Estimated by a model fitted to DFT

1. TiAl(101) on KCl(001) (rock salt structure): ML-predicted r2SCAN+rVV10 (remark: this method failed a lab check: a work of adhesion's change between two substrates) work of separation 0.4 J/m²
2. P213 RuSi(110) on R-3m KLaTe2(10-14): ML-predicted r2SCAN+rVV10 work of separation 0.9 J/m²
3. Pm-3m PdCu3(110) on Fd-3m LuIr2(110): ML-predicted r2SCAN+rVV10 work of separation 4.39 J/m²
4. Fm-3m Pd(100) on Pnnm Ti2Se(100): ML-predicted r2SCAN+rVV10 work of separation 4.24 J/m²
5. Pt(001) on Ga2O3(0001) (corundum structure): ML-predicted r2SCAN+rVV10 (remark: this method failed a lab check: a work of adhesion's change between two substrates) work of separation 1.34 J/m²
6. LaSF(001) [P4/nmm] on top of LiF(100) [Fm$\bar{3}$m]: ML-predicted r2SCAN+rVV10 work of separation 0.25 J/m²
7. Cu$_3$Au(111) [Pm$\bar{3}$m] on top of Ag$_3$Sn(100) [Pmmn]: ML-predicted r2SCAN+rVV10 work of separation 2.15 J/m²
8. CuAl$_2$(110) [I4/mcm] on top of BaMg$_2$Bi$_2$(0001) [P$\bar{3}$m1]: ML-predicted r2SCAN+rVV10 (remark: this method failed a lab check: work of separation) work of separation 1.38 J/m²